Surrogate-model predictions

With surrogate HSE06, we obtain for Ba on C's site next to Fe on C's site in C (Fd-3m) a stabilization energy of the pair in Ba_C(+1) + Fe_C(+1) → Ba_C–Fe_C(+2) of 4.32 eV. With ML-predicted HSE06, we obtain for the N_O-C_i complex in θ-Al2O3 (C2/m) a reaction energy gain for N_O(-1) + C_i(0) → N_O–C_i(-1) of 0.84 eV. Calculations on the 1NN complex of the N_i defect with a single O interstitial in diamond-cubic Ge (Fd-3m) with estimated HSE06 yield a binding energy (attraction positive) for N_i(0) + O_i(0) → N_i–O_i(0) of 1.01 eV. With estimated HSE06, we obtain for a single C atom replacing In directly beside a vacancy left by a missing O atom in bixbyite In2O3 (Ia-3) a complex binding energy, C_In(+1) + v_O(+2) → C_In–v_O(+3) of 0.85 eV.